Estimates, from a fitted model

# ML-estimated hardness H [gigapascals]; ML-estimated characteristic Debye temperature [K]; ML-estimated formation energy [eV/at.]
Pt5SbAs 3.2, 207, -0.32
In7AlO12 10, 446, -2.1
CsCaFe4P4 6.5, 378, -0.69
Ba6Fe8O15 4.4, 346, -2.2
Ti0.56Hf0.44C 27, 679, -1.0
K2TeSe4 1.0, 169, -0.67
Co0.65Ru0.35Si 10, 549, -0.51
SrCeCuS3 2.6, 283, -1.9
ScRh3B0.23C0.77 5.8, 394, -0.63
Cd0.95Pd0.05 0.9, 188, -0.06
YbMg2Sc2 1.4, 266, -0.11
monoclinic As3CrIn2 (Cc) 3.6, 222, -0.24
Li3Pr2N3O9 1.9, 365, -1.8
PtRe 4.5, 384, -0.17
Sm2BS 5.2, 320, -1.4
Mo0.7Nb0.3N0.98 22, 662, -0.73
Zr7Co10 9, 323, -0.37
Ba0.03Eu0.97O 5.2, 342, -3.1
Mn2Te4O 1.8, 179, -0.59
Co1.08Cr0.92NiGe 5.1, 334, -0.22
cubic Pd2SCd (Fm-3m) 1.7, 190, -0.47
Cd6GeO8 5.4, 355, -1.4
NiNb4As 11, 379, -0.41
RbBaTmTe3 1.2, 157, -1.7
O12Sc5V2 10, 567, -3.4
SrGa2GeSe6 4.2, 220, -1.0
Ta0.49Mo0.51C 19, 624, -0.40
MnCuPdO 3.5, 311, -0.9
Cu0.95Au0.05 2.8, 328, -0.01
CaGa2Se6Sn 3.1, 208, -0.9
Si5In3 3.6, 291, 0.07
ReGe 7.2, 332, -0.08